ML-r2SCAN with HSE06 band edges gives Cl incorporated on the O sublattice in BaO [P4_2/mnm, #136] (in the growth that favours it most) (remark: further charges may be stable) a formation energy with the Fermi level at midgap of -0.21 eV. ML-r2SCAN+rVV10 with HSE06 band edges gives Sc incorporated on the Te sublattice in BiSiTe3 [R-3, #148] (in the growth that favours it most) (remark: further charges may be stable) a formation energy with the Fermi level at midgap of 2.55 eV. ML-r2SCAN+rVV10 with HSE06 band edges gives Si on S's site in Zn2SiS4 [Pnma] (in the growth that favours it most) (remark: further charges may be stable) a formation energy with the Fermi level at midgap of 3.29 eV. ML-r2SCAN with HSE06 band edges gives Cl incorporated on the F sublattice in BaInGaF6 [P3m1, #156] (in the growth that favours it most) (remark: further charges may be stable) a formation energy with the Fermi level at midgap of 1.06 eV. ML-r2SCAN with HSE06 band edges gives Bi incorporated on the Sn sublattice in In4SnSe4 [Pa-3, #205] (in the growth that favours it most) (remark: further charges may be stable) a formation energy with the Fermi level at midgap of 0.16 eV. ML-r2SCAN with HSE06 band edges gives Si on C's site in B4C [R-3m] (in the growth that favours it most) (remark: further charges may be stable) a formation energy with the Fermi level at midgap of 0.35 eV. ML-r2SCAN with HSE06 band edges predicts that interstitial Ga in GaBO3 [R32] (in the growth that favours it most) (remark: further charges may be stable) has a formation energy with the Fermi level at midgap of 3.13 eV. ML-r2SCAN+rVV10 with HSE06 band edges predicts that vanadium incorporated on the Sc sublattice in TlScSe2 [R-3m, #166] (in the growth that favours it most) (remark: further charges may be stable) has a formation energy with the Fermi level at midgap of -0.10 eV. ML-r2SCAN with HSE06 band edges gives interstitial H in InVO4 [Cmcm] (in the growth that favours it most) (remark: further charges may be stable) a formation energy with the Fermi level at midgap of 0.08 eV. an ML model of the study of a defect (r2SCAN, against HSE06's band edges) gives a Cu interstitial in MgAl2GeN4 [I-42m, #121] (remark: further charges may be stable) an energy of formation of the defect with the Fermi energy at the gap centre, in the growth limit that favours it of 4.15 eV. ML-r2SCAN+rVV10 with HSE06 band edges predicts that a Sb monovacancy in Sr3SbAs2 [P-62m, #189] (in the growth that favours it most) (remark: further charges may be stable) has a formation energy with the Fermi level at midgap of 0.82 eV. ML-r2SCAN with HSE06 band edges predicts that Ga on Mg's site in Mg10Ga2GeB6N16 [P-1] (in the growth that favours it most) (remark: further charges may be stable) has a formation energy with the Fermi level at midgap of 0.36 eV. ML-r2SCAN with HSE06 band edges predicts that Pr incorporated on the Ba sublattice in BaGa4O7 [Pmn2_1, #31] (in the growth that favours it most) (remark: further charges may be stable) has a formation energy with the Fermi level at midgap of -0.33 eV. an ML model of the study of a defect (r2SCAN, against HSE06's band edges) gives an Ag interstitial in CdSe [F-43m, #216] (remark: further charges may be stable) an energy of formation of the defect with the Fermi energy at the gap centre, in the growth limit that favours it of 0.50 eV. ML-r2SCAN with HSE06 band edges gives Nb incorporated on the Sn sublattice in Sn7ZrTe16 [P4mm, #99] (in the growth that favours it most) (remark: further charges may be stable) a formation energy with the Fermi level at midgap of 1.12 eV. ML-r2SCAN with HSE06 band edges predicts that Cu incorporated on the Zn sublattice in Hg2CdZnS4 [I-42m, #121] (in the growth that favours it most) (remark: further charges may be stable) has a formation energy with the Fermi level at midgap of 0.38 eV. ML-r2SCAN with HSE06 band edges gives a native P interstitial in SiPSe [Pnna, #52] (in the growth that favours it most) (remark: further charges may be stable) a formation energy with the Fermi level at midgap of 2.01 eV. an ML model of the study of a defect (r2SCAN, against HSE06's band edges) gives F incorporated on the O sublattice in ScTaO4 [P2/c, #13] (remark: further charges may be stable) an energy of formation of the defect with the Fermi energy at the gap centre, in the growth limit that favours it of -0.87 eV. ML-r2SCAN with HSE06 band edges predicts that S vacancy in Ag2CdGeSe2S2 [C2] (in the growth that favours it most) (remark: further charges may be stable) has a formation energy with the Fermi level at midgap of 1.37 eV. ML-r2SCAN with HSE06 band edges gives C incorporated on the N sublattice in BaSiN2 [Cmce, #64] (in the growth that favours it most) (remark: further charges may be stable) a formation energy with the Fermi level at midgap of 1.13 eV. ML-r2SCAN+rVV10 with HSE06 band edges predicts that an Ag-on-La antisite defect in La2Y2TlAg3Te4S4 [Cmcm, #63] (in the growth that favours it most) (remark: further charges may be stable) has a formation energy with the Fermi level at midgap of 0.87 eV. an ML model of the study of a defect (r2SCAN, against HSE06's band edges) gives Fe on Sc's site in KSc5Se8 [C2/m] (remark: further charges may be stable) an energy of formation of the defect with the Fermi energy at the gap centre, in the growth limit that favours it of 0.62 eV. ML-r2SCAN with HSE06 band edges predicts that C incorporated on the N sublattice in c-BN (in the growth that favours it most) (remark: further charges may be stable) has a formation energy with the Fermi level at midgap of 0.67 eV. an ML model of the study of a defect (r2SCAN, against HSE06's band edges, with one trapped carrier's self-interaction removed) predicts that Nb incorporated on the Ti sublattice in CaTiO3 [Pnma, #62] (remark: further charges may be stable) has an energy of formation of the defect with the Fermi energy at the gap centre, in the growth limit that favours it of -1.06 eV.